Calculated results with some random noise added

Compound; Space group; Case; Method; Remark; Result
wurtzite GaN; -; substitutional B on the Ga sublattice paired with the Ga vacancy; approximate HSE06; B_Ga–v_Ga can rearrange into a lower defect; complex binding energy for total charge 0 0.39 eV
monoclinic HfO2; -; Si at a site normally held by Hf and Lu occupying one Hf site on neighbouring sites; approximate HSE06; some electrons of Lu_Hf–Si_Hf(-2) may be the host's own; binding energy of the complex formed via Lu_Hf(-1) + Si_Hf(-1) → Lu_Hf–Si_Hf(-2) 0 eV
diamond; -; B on the C sublattice as a nearest neighbour of the V_C defect; approximate HSE06; -; pair binding energy (B_C(-1) + v_C(+2) → B_C–v_C(+1)) 2.76 eV
wurtzite ZnO; -; Al on Zn's site next to Cu on Zn's site; approximate HSE06; -; location of ε(+1/0) above the valence band edge 2.43 eV
wurtzite AlN; -; nearest-neighbour pair of the Y_Al substitutional defect and a single N vacancy; approximate HSE06; -; defect-pair binding energy for Y_Al(0) + v_N(+2) → Y_Al–v_N(+2) 0.83 eV
rutile SnO2; P42/mnm; N on O's site next to Zn on Sn's site; approximate HSE06; -; equilibrium binding energy at mid-gap 3.33 eV
Hf0.5Zr0.5O2 in hafnia's polar orthorhombic form, with Hf and Zr in alternate (001) planes; -; Y on Hf's site next to interstitial H; approximate HSE06; -; transition level above valence band (0/-2) 3.35 eV
4H-SiC; P63mc; complex of fluorine at a carbon site and a F_i interstitial; approximate HSE06; -; energy lowering upon pairing, F_C(+1) + F_i(-1) → F_C–F_i(0) 2.14 eV